All values below are estimates from a machine-learned model of what the named method would give, not calculations or measurements. Some random noise has been added.

Method: ML-estimated r2SCAN; property: segregation energy per dopant atom; structure: the MnSi/SiGe(001) interface with substitutional Se on the Si site (remark: an idealized interface); value: -2.3 eV.
Entry for the nearest-neighbour configuration of the Zn-on-Si substitution and one Sc atom in place of a host Si atom in silicon: ML-estimated HSE06 pair stabilization energy (energy saved by combining two neutral defects into a neutral complex) = 1.75 eV.
Using ML-estimated r2SCAN, we find that the interfacial dopant segregation energy for an interface between Lu3Si5 and Ge(111) containing Ru at an interstitial site (remark: an idealized interface) is -2.5 eV.
Using ML-estimated HSE06, we find that the binding energy (separated minus paired, all defects neutral) for the 1NN complex of an interstitial Cu atom with the Ru_i defect in quartz-type GeO2 is 0.5 eV.
The short answer is that the ML-estimated HSE06 interstitial detachment energy (cost of moving the added interstitial far from the cluster, all species neutral) for the Ti interstitial bound to a vacancy with two Se on neighbouring lattice sites in germanium is about 2.2 eV.
For Se occupying one O site in the first coordination shell of the Cl-on-O substitution in SnO2, the pairing energy (isolated neutral defects minus neutral pair, positive if bound) expected from ML-estimated HSE06 is 0.1 eV.
